Calculated results with some random noise added

MoS2 (space group P63/mmc), Na migration by the interstitial mechanism, bulk 2H, charge +1
functional: approximate r2SCAN
remark: r2SCAN's barrier changed by -0.16 eV from the smaller supercell to the larger, so it may not be converged in the cell's size
migration barrier (within the (0 0 1) plane): 1.09 eV

Al (space group Fm-3m), N migration by the interstitial mechanism, fcc
functional: approximate r2SCAN
migration barrier (in all three dimensions): 1.04 eV

C (space group Fd-3m), Ag migration by the interstitial mechanism, diamond-cubic, charge +1
functional: approximate r2SCAN
migration barrier (in all three dimensions): 5.04 eV

zinc-blende GaP, migration of the carbon interstitial, doubly positive
functional: approximate r2SCAN
migration barrier (in all three dimensions): 0.95 eV

WC-type TaN, diffusion of the Pd_{Ta}-V_{Ta} complex
functional: approximate r2SCAN
migration barrier (within the (0 0 1) plane): 2.83 eV